hexagonal O9 Ru2 Sr3 Zn1 in P6₃/mmc / ML-r2SCAN shifted to the HSE06 gap / photon energy hν at the 10 per micron onset of direct absorption 2.85 eV
K2Sc2HfSe6 in C2/m / ML-r2SCAN+rVV10 shifted to the HSE06 gap / photon energy hν at the 10 per micron onset of direct absorption 2.92 eV
monoclinic Hg1 Mg1 S4 Zn2 in C2/c / ML-r2SCAN+rVV10 shifted to the HSE06 gap / photon energy hν at the 10 per micron onset of direct absorption 3.67 eV
rhombohedral Cd1 Cs6 F8 in R3̄ / ML-r2SCAN shifted to the HSE06 gap / photon energy hν at the 10 per micron onset of direct absorption 7.89 eV